the InₓGa₁₋ₓN (x = 0.0625)/AlₓGa₁₋ₓN (x = 0.875) heterojunction on a (0001) GaN substrate was studied in ML-HSE06 + spin-orbit coupling (remark: this method failed a lab check), where its hole barrier from the first layer into the second equals 0.56 eV. the AlAs₁₋ₓSbₓ (x = 0.4375)/AlAs₁₋ₓSbₓ (x = 0.6875) heterojunction on a (001) GaAs substrate was studied in ML-HSE06 + spin-orbit coupling (remark: this method failed a lab check), where its hole barrier from the first layer into the second equals -0.31 eV. Within ML-HSE06 + spin-orbit coupling, the Al₀.₀₆₂₅In₀.₉₃₇₅As₀.₅₆₂₅Sb₀.₄₃₇₅/In₀.₂₅Al₀.₇₅As₀.₅Sb₀.₅ heterojunction on a (001) GaAs substrate (remark: this method failed a lab check) is found to have a hole barrier from the first layer into the second of 0.46 eV. Within ML-HSE06 + spin-orbit coupling, In0.375Al0.3125Ga0.3125P/AlAs0.4375P0.5625 on In0.4375Ga0.5625As(001) (remark: this method failed a lab check) is found to have a hole barrier from the first layer into the second of 0.11 eV. Within ML-HSE06 + spin-orbit coupling, the Ge/Zn₀.₃₇₅Cd₀.₂₅Mg₀.₃₇₅S heterojunction on a (001) Si₀.₅₃₁₂₅Ge₀.₄₆₈₇₅ substrate (remark: this method failed a lab check) is found to have a hole barrier from the first layer into the second of 2.39 eV. In0.375Ga0.625As/GaAs0.5Sb0.5 on AlAs0.25Sb0.75(001) was studied in ML-HSE06 + spin-orbit coupling (remark: this method failed a lab check), where its hole barrier from the first layer into the second equals -0.24 eV. the AlAs₀.₀₆₂₅P₀.₆₈₇₅Sb₀.₂₅/GaAs₁₋ₓSbₓ (x = 0.625) heterojunction on a (001) GaP substrate was studied in ML-HSE06 + spin-orbit coupling (remark: this method failed a lab check), where its hole barrier from the first layer into the second equals -1.13 eV. Within ML-HSE06 + spin-orbit coupling, the AlₓGa₁₋ₓSb (x = 0.8125)/In₀.₆₈₇₅Al₀.₃₁₂₅As₀.₁₂₅P₀.₈₇₅ heterojunction on a (001) In₀.₅Ga₀.₅As substrate (remark: this method failed a lab check) is found to have a hole barrier from the first layer into the second of 1.04 eV. Within ML-HSE06 + spin-orbit coupling, the InAs/In₀.₆₈₇₅Ga₀.₃₁₂₅As₀.₅Sb₀.₅ heterojunction on a (001) AlSb substrate (remark: this method failed a lab check) is found to have a hole barrier from the first layer into the second of -0.31 eV. CdSe0.75Te0.25/Zn0.5Mg0.5Te on CdTe(001) was studied in ML-HSE06 + spin-orbit coupling (remark: this method failed a lab check), where its hole barrier from the first layer into the second equals -0.04 eV. Within ML-HSE06 + spin-orbit coupling, Cd0.1875Mg0.8125S0.6875Se0.3125/Al0.375Ga0.625As0.75P0.25 on GaAs(001) (remark: this method failed a lab check) is found to have a hole barrier from the first layer into the second of -1.72 eV. the InₓGa₁₋ₓAs (x = 0.375)/InₓAl₁₋ₓP (x = 0.5) heterojunction on a (001) InP substrate was studied in ML-HSE06 + spin-orbit coupling (remark: this method failed a lab check), where its hole barrier from the first layer into the second equals 0.58 eV. Within ML-HSE06 + spin-orbit coupling, the In₀.₇₅Ga₀.₂₅As₀.₈₇₅P₀.₁₂₅/InₓAl₁₋ₓAs (x = 0.75) heterojunction on a (001) GaAs substrate (remark: this method failed a lab check) is found to have a hole barrier from the first layer into the second of 0.07 eV. the In₀.₁₂₅Ga₀.₈₇₅As₀.₁₈₇₅Sb₀.₈₁₂₅/AlAs₁₋ₓSbₓ (x = 0.875) heterojunction on a (001) Al₀.₈₇₅Ga₀.₁₂₅Sb substrate was studied in ML-HSE06 + spin-orbit coupling (remark: this method failed a lab check), where its hole barrier from the first layer into the second equals 0.47 eV. the In₀.₂₅Ga₀.₇₅As₀.₆₂₅Sb₀.₃₇₅/GaP₁₋ₓSbₓ (x = 0.9375) heterojunction on a (001) GaAs substrate was studied in ML-HSE06 + spin-orbit coupling (remark: this method failed a lab check), where its hole barrier from the first layer into the second equals -0.41 eV. Within ML-HSE06 + spin-orbit coupling, CdS/In0.5625Al0.4375As0.4375P0.5625 on InP(001) (remark: this method failed a lab check) is found to have a hole barrier from the first layer into the second of -1.00 eV.